Surrogate-model predictions for known or invented materials.

Pt₃Zn/cadmium selenide (0001) Schottky contact; ML-r2SCAN; interface energy 0.88 J/m²
Zn₃B₇O₁₃F boracite; ML-r2SCAN; formation energy -2.42 eV per atom
V4GaSi2Sb5 [P3m1]; ML-r2SCAN; shear modulus 66 GPa
Au(111) on CaSnO3(001) (orthorhombic perovskite structure); ML-r2SCAN+rVV10 with HSE06 band edges; electron barrier 1.32 eV
Ba3ScSbTe3 [P4/mmm], (201) surface; ML-r2SCAN+rVV10; surface energy 0.46 J/m²
amorphous S₂₆Te₄₉Zn₂₅; ML-r2SCAN+rVV10 (remark: a learned potential made the glass); formation energy -0.24 eV/atom
aluminum arsenide/indium phosphide interface on InP(110); ML-HSE06 + SOC (remark: this method failed a lab check); electron barrier from the first layer into the second -0.44 eV
Mn7 O24 V6 (010) [P-1], from the bulk band edges; ML-r2SCAN+U; ionization potential 6.00 eV
B3 Mg1 O7 Sb1 [Pnma], Li atom occupying a Mg lattice site (Li_Mg); ML-HSE06 (remark: further charges may be stable); transition level above valence band (0/-1) 0.69 eV
amorphous La₀.₄₈Y₀.₄₄Sr₀.₀₈O₁.₄₆; ML-r2SCAN+rVV10 (remark: a learned potential made the glass); Young's modulus 84 GPa
B2 Nb4 Ru1 Te1 [P-6m2]; ML-r2SCAN; shear modulus 95 GPa
single-layer phosphorene on an iron(110) electrode; ML-r2SCAN+rVV10 with HSE06 band edges (remark: this method failed a lab check); electron barrier 0.60 eV
Au3 Pt2 [Pmmm]; ML-HSE06; predicted band gap 0.00 eV
fcc silver, dilute As dopant; ML-r2SCAN; heat of solution from its element 0.39 eV
In0.375Ga0.625As0.8125Sb0.1875/InAs0.4375P0.5625 on InP(001); ML-HSE06 + SOC (remark: this method failed a lab check); electron barrier from the first layer into the second 0.03 eV
CrIr in contact with a-SiO₂; ML-r2SCAN (remark: a learned potential made the glass); unrelaxed work of separation 1.14 J/m²
Cl6 K1 Na2 Y1 [R3]; ML-r2SCAN+rVV10; mean electron effective mass 10.8 electron masses
B2 Br1 I1 O2 [Pnma], neutral B vacancy (V_B), B-rich; ML-r2SCAN; formation energy 5.29 eV
K4ZnAs2 [R-3m], (0001) surface; ML-r2SCAN; ionization potential 2.58 eV
RbPrSe₂(0001) on magnesium oxide (100); ML-r2SCAN+rVV10 (remark: this method failed a lab check); work of separation 0.16 J/m²
a-Be₀.₅Ta₀.₅O₁.₂₇N₀.₃₂/4H-SiC heterojunction; ML-r2SCAN with hybrid band edges (remark: a learned potential made the glass; this method failed a lab check); electron barrier 0.07 eV
copper silver selenide [Cm]; ML-r2SCAN and r2SCAN+rVV10; electronic permittivity 11.2
Ba1 O8 Te1 V2 [R32]; ML-r2SCAN; mean electron effective mass 4.4 electron masses
As1 Cs3 O1 [Cm]; ML-r2SCAN; bulk modulus 12.3 GPa